Estimates only: a machine-learned model predicted what each named method would give, and no value below is a calculation or measurement. Some random noise has been added.

For the best-site segregation energy (interface minus semiconductor interior) for the Zn interstitial at the SiGe(100) face beneath a layer of ScGe (remark: an idealized interface), the surrogate r2SCAN value is -0.9 eV.
The table lists the surrogate r2SCAN segregation energy (final minus initial energy as the dopant leaves the semiconductor interior for the best interface site) for one F atom in an interstitial position located at the Si(111)/Pt$_2$Ge (Fe2P type) boundary (remark: an idealized interface) as -0.19 eV.
If you need the interface segregation energy (referenced to the dopant inside the semiconductor, negative if the best interface site attracts it) for the Mg_Si substitutional defect at the boundary between Si(100) and a film of a-Al$_2$Ti$_2$O$_7$ (remark: an idealized interface; a learned potential made the glass), surrogate r2SCAN gives -2.9 eV.
When the Zn_i defect in the interfacial region of Al (fcc)/Si(111) (remark: an idealized interface) is treated with surrogate r2SCAN, the best-site segregation energy is -2.83 eV.
With the surrogate r2SCAN functional, the bulk-to-interface segregation energy for an interface between Rh and Si(111) containing substitutional Sb (remark: an idealized interface) works out to -0.7 eV.
The interfacial segregation energy (energy at the preferred interface site, taking the semiconductor interior as zero) obtained with surrogate r2SCAN for an interstitial Mo atom at the interface of Si(110) with an overlayer of LaSn$_3$ (relaxed from COD 5910073) (remark: an idealized interface) is -2.3 eV.
Density functional theory with surrogate r2SCAN puts the solute segregation energy (energy with the dopant at its preferred interface site less that with it in the semiconductor) for Mo at an interstitial site located at the Si(111)/WGe$_2$ boundary (remark: an idealized interface) at -1.9 eV.
According to surrogate r2SCAN, the segregation energy (energy change on moving the dopant from inside the semiconductor to its most stable interface site) for S on the Si sublattice placed at the CoSi-on-Si(110) interface (remark: an idealized interface) equals -2.7 eV.
Based on surrogate r2SCAN, the dopant segregation energy (best interface site relative to the semiconductor interior, negative if the interface is preferred) for the YB$_{12}$/Si(110) heterointerface hosting one B atom in an interstitial position (remark: an idealized interface) is estimated at -2.8 eV.
For an interstitial Al atom where RhO$_2$ meets Si(110) (remark: an idealized interface), the segregation energy per atom (most stable interface position minus a position inside the semiconductor) expected from surrogate r2SCAN is -5.8 eV.
